compound  symmetry  functional  vF,rms [×10⁵ m/s]
Ag₂F₈Nb  C2/m  ML-r²SCAN+rVV10  3.36